Formula & Space group & System & Functional & Result \\
\hline
Ba2RuF8 & C2/m & 300 K & ML-DFT (r2SCAN) & kL (no isotope scattering) 1.32 W/(m·K) \\
YZrCo2Al & Imm2 & neutral v_{Y}, yttrium-rich environment & ML-DFT (r2SCAN) & formation energy 3.09 eV \\
MgNi10V2O16(02-21) surface & R-3m & from the bulk band edges & ML-r²SCAN+U & ionization potential (IP) 5.75 eV \\
Tl2Ti4O9 & P-1 & - & ML-r²SCAN+rVV10 & effective hole mass 2.90 m_e \\